Estimates, from a fitted model

ML-estimated bandgap [electron volts]
Ga₄Te₃ is 1.06
LiGa₀.₉₂Fe₀.₀₈GeO₄ is 4.39
CaZrS₂.₈O₀.₂ is 2.23
PtCSNCl is 2.33
ScZn2TaO6 is 4.34
PbCdSe₂O₆ is 4.14
ordered Mg₀.₅Hg₀.₅Te is 1.18
Nd0.7Gd0.3MgAsO is 1.74
P0.02As0.98 is 0.66
CaKF₃ is 10.86
Sr₀.₆Ca₃.₄NdB₃O₁₀ is 6.06
Rb0.85Tl0.15LaS2 is 3.25
Ba₃SbAs is 0.90
Cu₂CdSnSeS₀.₃O₂.₇ is 1.13
Cs2SiCdSe4 is 2.83
K₀.₉₇Rb₀.₀₃RhO₂ (R3̄m) is 1.81